To the reader: each result here is what a machine-learned model estimates the named functional would give, not a calculation or measurement. Some random noise has been added.

Here the energy of segregation (dopant at the optimal interface site minus dopant in the semiconductor) for a substitutional gallium atom in the interfacial region of CaGe/SiGe(001) (remark: an idealized interface) is given by ML-r2SCAN meta-GGA as about -0.6 eV.
For the Ru_Si–Se_Si center in zinc blende Si0.5Ge0.5 (modeled as an ordered alloy), the binding energy for neutral defects (energy cost of separating the pair) at the ML-HSE06 hybrid DFT level of theory is 1.5 eV.
Entry for ZrN(110) covered first with 11.3 atoms/nm² of zirconium and then with Ni(111) (remark: not checked against measurements): ML-r2SCAN meta-GGA relaxed work of separation (cost per unit area of detaching the film, with the impurity on the more favourable face) = 4.0 J/m².
The entry for substitutional indium at the a-Al0.6Ti0.4O1.7/Si(001) interface (remark: an idealized interface; a learned potential made the glass) records the ML-r2SCAN meta-GGA segregation energy (energy change on moving the dopant from inside the semiconductor to its most stable interface site) as -0.2 eV.
As for an adsorbed nitrogen atom immediately neighbouring the boron-on-Mo substitution in 1L-MoSe2, the pairing energy (isolated neutral defects minus neutral pair, positive if bound) with ML-HSE06 hybrid DFT comes out at 2.43 eV.
Result for Cr at an interstitial site adjacent to an As-on-O substitution ($\mathrm{Cr_{i}}$–$\mathrm{As_{O}}$) in HfZrO$_{4}$ (Pc, alloy in an ordered configuration), ML-HSE06 hybrid DFT level, E$_{bind}$ (neutral pair from neutral constituents, positive if bound): about 3.5 eV.
As for zinc on a host lattice site at the interface that Si(110) forms with Be (hcp) (remark: an idealized interface), the segregation energy per atom (most stable interface position minus a position inside the semiconductor) with ML-r2SCAN meta-GGA comes out at -2.22 eV.
For Ag(001) in contact with CdF2(111) across an interface containing 14.0 atoms of titanium per square nanometre (remark: not checked against measurements), we find the ML-r2SCAN meta-GGA relaxed separation energy per unit area to be 1.43 J/m².
What does ML-HSE06 hybrid DFT give for the E_b (neutral defects, positive = bound) of a defect pair of In-site Ag and O-site C in cubic In₂O₃? 2.55 eV.
